Approximate values from a learned model for materials that may not exist.

With an ML model of the study of adsorption in HSE06+D4 (starting from r2SCAN's structures), we obtain for ordered Hf0.5Zr0.5 (110) (Pm-3m, No. 221) an E_ads of CO (HSE06+D4) of -3.64 eV.

Calculations on BaNiBi2 (010) (Cmcm, No. 63) with ML-BEEF-vdW, on RPBE's structures yield a Cl adsorption energy (BEEF-vdW) of -1.61 eV.

With ML-RPBE, we obtain for AgMg2AlO4 (102) (I-42m, No. 121) a DFT-RPBE adsorption energy E_ads of C of 4.02 eV.

Calculations on BaAu2Al3 (11-3) (C2/m, No. 12) with an ML model of the study of adsorption in HSE06+D4 (starting from r2SCAN's structures) yield a chlorine adsorption energy E_ads at the HSE06-D4 level of -2.14 eV.

Calculations on TiCu (001) (P4/nmm, No. 129) with ML-r2SCAN yield a r2SCAN Ead(CO) of -1.68 eV.

With ML-r2SCAN, we obtain for Sc2Nb2MoWC6 (10-1) (P2/c, No. 13) a r2SCAN Ead(CH3) of 0.50 eV.

Calculations on Mn4Fe2Ge5 (13-1) (C2/m, No. 12) with an ML model of the study of adsorption in HSE06 (starting from r2SCAN+rVV10's structures) yield an adsorption energy E_ads of H at the HSE06 level of -0.59 eV.

Calculations on the (101) surface of Ca2Au2InGa3 (Cm) with ML-r2SCAN yield a r²SCAN ΔE_ads(O) of -1.29 eV.

Calculations on Pt13Te23 (11-24) (P31m, No. 157) with ML-r2SCAN yield a r²SCAN ΔE_ads(O) of 1.33 eV.

With ML-RPBE, we obtain for Zr3GaN (010) (Cmcm, No. 63) an energy of adsorption of CO (GGA-RPBE) of -2.53 eV.

With ML-RPBE, we obtain for InU2S4 (110) (P2/m, No. 10) an energy of adsorption of CO (GGA-RPBE) of -0.43 eV.

With an ML model of the study of adsorption in HSE06+D4 (starting from r2SCAN's structures), we obtain for PdSn2 (111) (I4/mcm, No. 140) an oxygen adsorption energy E_ads at the HSE06-D4 level of 1.01 eV.

Calculations on MnRh3Sb4 (10-13) (P-31m, No. 162) with ML-r2SCAN yield a r²SCAN ΔE_ads(H) of -0.18 eV.

Calculations on ZnTe2 (0001) (P-3m1, No. 164) with ML-RPBE yield an energy of adsorption of CH3 (GGA-RPBE) of 1.24 eV.

Calculations on the (10-1) surface of Al5Ga5S6N6 (P1) with ML-r2SCAN yield a r²SCAN ΔE_ads(H) of -0.12 eV.

Calculations on AgMgVO4 (101) (Pnma, No. 62) with ML-BEEF-vdW, on RPBE's structures yield an O adsorption energy (BEEF-vdW) of 2.70 eV.

With ML-r2SCAN, we obtain for pyrite iridium disulfide (111) a r²SCAN ΔE_ads(H) of -0.71 eV.

With ML-RPBE, we obtain for Ca2BiTa3O11 (001) (Immm, No. 71) a DFT-RPBE adsorption energy E_ads of H of 0.73 eV.

Calculations on Zr5TiN5 (010) (C2/m, No. 12) with an ML model of the study of adsorption in HSE06+D4 (starting from r2SCAN's structures) yield an E_ads of CO (HSE06+D4) of -3.48 eV.

With an ML model of the study of adsorption in HSE06+D4 (starting from r2SCAN's structures), we obtain for CoIn4 (312) (Ccce, No. 68) an E_ads of OH (HSE06+D4) of -0.27 eV.

With ML-RPBE, we obtain for TmB2C2 (211) (P4/mbm, No. 127) a DFT-RPBE adsorption energy E_ads of H of -0.80 eV.

Calculations on LaMnTe4 (100) (P4/nmm, No. 129) with an ML model of the study of adsorption in HSE06+D4 (starting from r2SCAN+rVV10's structures) yield an oxygen adsorption energy E_ads at the HSE06-D4 level of 0.34 eV.

With ML-RPBE, we obtain for the (124) surface of Sc2IrCuAl4 (Amm2) a DFT-RPBE adsorption energy E_ads of N of -1.72 eV.

Calculations on ZrTaC2 (10-14) (R-3m, No. 166) with ML-r2SCAN yield a r²SCAN ΔE_ads(H) of 0.00 eV.